Surrogate-model predictions

crystal	symmetry	case	method	result
Hf0.5Zr0.5O2 in hafnia's polar orthorhombic form, with Hf and Zr in alternate (001) planes	-	Fe_Zr-Ti_Hf complex	ML-HSE06	neutral complex dissociation energy 0.18 eV
alpha-Al2O3	-	Mg_Al-Li_i pair	ML-predicted HSE06	binding energy (positive if they attract) (Mg_Al(0) + Li_i(+1) → Mg_Al–Li_i(+1)) 0.24 eV
α-quartz SiO2	P3221	vacant Si site beside a Sn_Si substitution	ML-HSE06	binding energy of the pair in charge state +1 2.55 eV
monoclinic ZrO2	-	Be on Zr's site next to Lu on Zr's site	ML-estimated HSE06	binding energy with the Fermi level at the host's own trapped hole's level 0.97 eV
4H-SiC	P63mc	P on C's site next to Ta on Si's site	ML-predicted HSE06	binding energy for E_F pinned at the conduction band's bottom 1.07 eV
2H-AlN	-	P-on-N substitution with the Ag_Al substitutional defect as its nearest neighbour	ML-estimated HSE06	binding energy for all-neutral constituents 1.94 eV
monoclinic HfO2	-	C on the Hf site paired with a Nb_Hf substitution	estimated HSE06	pair binding energy at total charge +3 0.19 eV
rutile GeO2	P42/mnm	interstitial hydrogen beside a Be_Ge substitution	estimated HSE06	energy gain upon Be_Ge(0) + H_i(+1) → Be_Ge–H_i(+1) 0.89 eV
zinc-blende SiGe	F-43m	complex of an Ag_Si substitution and interstitial O, an ordered alloy	surrogate HSE06	binding energy (positive if they attract) (Fermi level at the valence band's top) 0.32 eV
bulk hexagonal BN	-	nearest-neighbour configuration of the Re-on-B substitution and Ga at a site normally held by B	surrogate HSE06	reaction energy gain for Ga_B(0) + Re_B(+2) → Ga_B–Re_B(+2) 0.29 eV
rutile SnO2	P42/mnm	Te_O substitution beside indium in place of one tin atom	ML-estimated HSE06	E_B (neutral) 1.46 eV
wurtzite ZnO	-	chlorine on the oxygen site paired with silicon on the zinc site	ML-estimated HSE06	binding energy (positive if they attract) (Fermi level at the valence band's top) -1.72 eV
zinc-blende GaAs	-	Fe_Ga-Na_Ga complex	ML-HSE06	fixed-charge binding energy for Fe_Ga(0) + Na_Ga(-1) → Fe_Ga–Na_Ga(-1) 0.29 eV
crystalline InGaZnO4, with Ga and Zn ordered in rows	-	Lu_Ga-F_i complex	ML-estimated HSE06	pair binding energy at total charge 0 0.66 eV
wurtzite GaN	-	Zr on the Ga site beside a Zn atom occupying a Ga site	surrogate HSE06	binding energy (positive if they attract) (between neutral defects) 3.43 eV
beta-Si3N4	-	Zr_Si-H_i pair	ML-HSE06	binding energy for Zr_Si(0) + H_i(-1) → Zr_Si–H_i(-1) 0.93 eV
β-Ga2O3	-	one N atom in place of a host O atom paired with a single P atom replacing Ga at nearest-neighbour distance	surrogate HSE06	complex binding energy, N_O(+1) + P_Ga(+2) → N_O–P_Ga(+3) -0.61 eV
zinc-blende CdTe	F-43m	Ag at a site normally held by Cd immediately neighbouring the O interstitial	estimated HSE06	energy released by the reaction Ag_Cd(0) + O_i(0) → Ag_Cd–O_i(0) 0.27 eV
tetragonal SrTiO3	-	Fe at an interstitial site directly beside substitutional Cl on the O site	estimated HSE06	equilibrium binding energy at the host's own trapped hole's level -0.19 eV
zinc-blende AlAs	-	Fe substituting for Al immediately neighbouring one Ni atom in place of a host Al atom	ML-estimated HSE06	binding energy (positive if they attract) (Fe_Al(0) + Ni_Al(0) → Fe_Al–Ni_Al(0)) 0.22 eV
cubic diamond (C)	-	complex of a Bi atom occupying a C site and Ge at a C site	surrogate HSE06	complex binding energy with E_F at mid-gap -2.04 eV
rhombohedral LaAlO3	-	C on O's site next to In on Al's site	ML-HSE06	binding energy of the complex formed via C_O(+4) + In_Al(0) → C_O–In_Al(+4) 0.35 eV
zinc-blende ZnS	F-43m	one F atom in place of a host S atom and Si at a site normally held by Zn side by side	ML-predicted HSE06	binding energy in the neutral charge state 1.49 eV